tetragonal CaZnTe<sub>2</sub> (calcium zinc telluride) (#122) | ML-HSE06+D3 (remark: without LO-TO splitting) | highest optical phonon frequency at Γ: 217 cm⁻¹
triclinic Ta<sub>2</sub>Ca<sub>2</sub>Ba<sub>2</sub>SO<sub>8</sub> (#1) | ML-HSE06 (remark: without LO-TO splitting) | highest optical phonon frequency at Γ: 869 cm⁻¹
cubic Ca<sub>3</sub>Sc<sub>2</sub>Hf<sub>3</sub>O<sub>12</sub> (calcium scandium hafnium oxide) (#230) | ML-r2SCAN (remark: without LO-TO splitting) | highest optical phonon frequency at Γ: 805 cm⁻¹
monoclinic Ta<sub>2</sub>S<sub>9</sub> (tantalum sulfide) (#15) | ML-r²SCAN+rVV10 (remark: without LO-TO splitting) | highest optical phonon frequency at Γ: 542 cm⁻¹
triclinic Mg<sub>2</sub>Hf<sub>5</sub>O<sub>12</sub> (magnesium hafnium oxide) (#1) | ML-r2SCAN (remark: without LO-TO splitting) | highest optical phonon frequency at Γ: 755 cm⁻¹
trigonal GeBi<sub>4</sub>Se<sub>7</sub> (#164) | ML-r²SCAN+rVV10 (remark: without LO-TO splitting) | highest optical phonon frequency at Γ: 191 cm⁻¹
triclinic AlInZnTe<sub>3</sub>Se (#1) | ML-r²SCAN+rVV10 (remark: without LO-TO splitting) | highest optical phonon frequency at Γ: 336 cm⁻¹
monoclinic HfPb<sub>3</sub>O<sub>8</sub> (hafnium lead oxide) (#3) | ML-HSE06 (remark: without LO-TO splitting) | highest optical phonon frequency at Γ: 700 cm⁻¹
orthorhombic SrEuTe<sub>2</sub>Pt<sub>2</sub>O<sub>12</sub> (#25) | ML-r2SCAN (remark: without LO-TO splitting) | highest optical phonon frequency at Γ: 730 cm⁻¹
orthorhombic Y<sub>3</sub>MoO<sub>7</sub> (yttrium molybdenum oxide) (#20) | ML-r²SCAN+U (remark: without LO-TO splitting) | highest optical phonon frequency at Γ: 825 cm⁻¹
monoclinic ZnTiF<sub>6</sub>·2H<sub>2</sub>O (#14) | ML-r2SCAN (remark: without LO-TO splitting) | highest optical phonon frequency at Γ: 3775 cm⁻¹
orthorhombic Pd<sub>3</sub>Hg<sub>2</sub>NiZn<sub>2</sub>TlF<sub>15</sub> (#74) | ML-r²SCAN+U (remark: without LO-TO splitting) | highest optical phonon frequency at Γ: 536 cm⁻¹
cubic barium aluminum tantalate (#225) | ML-r2SCAN (remark: without LO-TO splitting) | highest optical phonon frequency at Γ: 783 cm⁻¹
Zn3Al2SeTe5 (R3) | ML-r2SCAN (remark: without LO-TO splitting) | highest optical phonon frequency at Γ: 334 cm⁻¹
monoclinic MoTmO<sub>4</sub>F (#14) | ML-r2SCAN (remark: without LO-TO splitting) | highest optical phonon frequency at Γ: 975 cm⁻¹
monoclinic LiAg<sub>3</sub>Ta<sub>4</sub>O<sub>12</sub> (lithium silver tantalum oxide) (#6) | ML-r2SCAN (remark: without LO-TO splitting) | highest optical phonon frequency at Γ: 927 cm⁻¹
orthorhombic AgI<sub>3</sub>O<sub>8</sub> (#30) | ML-r²SCANh (remark: without LO-TO splitting) | highest optical phonon frequency at Γ: 837 cm⁻¹
hexagonal Y<sub>3</sub>LiGeS<sub>7</sub> (#173) | ML-r²SCAN+rVV10 (remark: without LO-TO splitting) | highest optical phonon frequency at Γ: 456 cm⁻¹
KCdCl3 (Pnma) | ML-r2SCAN (remark: without LO-TO splitting) | highest optical phonon frequency at Γ: 261 cm⁻¹
SrCu2GeS4 (Ama2) | ML-r2SCAN (remark: without LO-TO splitting) | highest optical phonon frequency at Γ: 401 cm⁻¹
BaW4O6 (P4/mmm) | ML-r2SCAN (remark: without LO-TO splitting) | highest optical phonon frequency at Γ: 668 cm⁻¹
rhombohedral Ca<sub>2</sub>Sc<sub>2</sub>CN<sub>4</sub> (#166) | ML-HSE06 (remark: without LO-TO splitting) | highest optical phonon frequency at Γ: 2080 cm⁻¹
KGa(WO4)2 (C2/m) | ML-r2SCAN (remark: without LO-TO splitting) | highest optical phonon frequency at Γ: 1000 cm⁻¹
CaMg3Ru4O12 (Pnma) | ML-r2SCAN (remark: without LO-TO splitting) | highest optical phonon frequency at Γ: 700 cm⁻¹
monoclinic Sn<sub>2</sub>Cs<sub>5</sub>Ge<sub>7</sub>P<sub>19</sub> (#6) | ML-r²SCAN+rVV10 (remark: without LO-TO splitting) | highest optical phonon frequency at Γ: 442 cm⁻¹
TiV13C6N6 (P3m1) | ML-r2SCAN (remark: without LO-TO splitting) | highest optical phonon frequency at Γ: 744 cm⁻¹
tetragonal zinc orthostannate (#121) | ML-B3LYP (remark: without LO-TO splitting) | highest optical phonon frequency at Γ: 670 cm⁻¹
cubic Mo<sub>3</sub>Co<sub>2</sub>C (molybdenum cobalt carbide) (#213) | ML-r2SCAN (remark: without LO-TO splitting) | highest optical phonon frequency at Γ: 636 cm⁻¹
orthorhombic Ce<sub>3</sub>InS<sub>6</sub> (cerium indium sulfide) (#18) | ML-r2SCAN (remark: without LO-TO splitting) | highest optical phonon frequency at Γ: 347 cm⁻¹
monoclinic Sr<sub>5</sub>Nb<sub>2</sub>O<sub>10</sub> (strontium niobium oxide) (#7) | ML-r2SCAN (remark: without LO-TO splitting) | highest optical phonon frequency at Γ: 799 cm⁻¹
VPO4 (Pnma) | ML-r²SCAN+rVV10 (remark: without LO-TO splitting) | highest optical phonon frequency at Γ: 1177 cm⁻¹
triclinic Cr<sub>6</sub>H<sub>6</sub>Na<sub>2</sub>O<sub>6</sub> (#2) | ML-r²SCAN+rVV10 (remark: without LO-TO splitting) | highest optical phonon frequency at Γ: 1944 cm⁻¹